Estimates, from a fitted model

# ML-estimated θ_D [K]; ML-estimated bulk modulus [GPa]
YW6Ge6: 420 204
InCoPd$_2$: 264 153
HoInGe$_2$: 234 71
NiAu$_4$Sb$_{12}$: 200 81
Dy$_3$In$_4$Ge$_4$: 237 70
W$_4$Ga$_{20}$Te: 258 90
BaCu2GeS2Se2: 263 56
LaRhSn$_3$: 235 83
BiF$_2$ (Fd$\bar{3}$m): 214 64
La3Sn7Ge2: 218 58
Nd$_6$Mn$_3$Ta$_4$Co$_3$O$_{28}$: 417 161
YMgCu4: 318 94
LuLiCu$_4$ (F$\bar{4}$3m): 263 92
LuTi3O9: 523 176
N$_{0.92}$S$_{0.08}$O: 218 10.1
ScF6: 260 11.4
Pr2.85Tb0.15SnN0.9O0.05: 251 77
CaYTe: 250 48.4
LuGeRh2: 303 173
FeAl$_{3.12}$Os$_{0.88}$: 474 169
BaMn$_4$P$_{12}$: 536 99
Sr$_2$Rb$_2$BiP$_3$O$_{12}$: 328 52
YLuCu$_4$: 236 88
Cu5PO (P4/mmm): 266 113
Mo1.86Re3.14Sn3: 287 183
Ca$_{12}$Gd$_{14}$O$_{33}$: 404 115
NaAu: 177 39.1
Sb$_3$Pd: 210 83
CsH8C2N2ClF6: 209 11.8
Ti$_3$Mn$_7$: 460 138
Gd0.4Nd1.6Pb2O7: 363 156
Hf2ZrNiPd2Al3: 326 148